Output of a DFT surrogate for real and hypothetical materials (not calculations)

With ML-r²SCAN+rVV10, without spin-orbit coupling, averaged at 300 K, over all directions, we obtain for GeS2 in I-42d an average hole effective mass of 1.3 mₑ.
With ML-r²SCAN, we obtain for cubic Ac₃YN₄ in Pm3̄m, No. 221 a hole effective mass of 0.5 mₑ.
Calculations on orthorhombic Ba₂MgAsP in Cmc2₁, No. 36 with ML-r²SCAN+rVV10 yield a hole effective mass of 0.7 mₑ.
With ML-r²SCAN+U, we obtain for Cr3In2HgF18 in R-3 a hole effective mass of 27 mₑ.
With ML-r²SCAN, we obtain for Na2Li12Cd2AgRh3F28 in I4/mmm a hole effective mass of 17 mₑ.
With ML-r²SCAN, we obtain for MgGa2S4 in P4122 a hole effective mass of 1.2 mₑ.
Calculations on RbSrSBr in P3 with ML-r²SCAN+rVV10 yield a hole effective mass of 5 mₑ.
Calculations on orthorhombic CsEr₃Se₅ in Pnma, No. 62 with ML-r²SCAN+rVV10 yield a hole effective mass of 0.9 mₑ.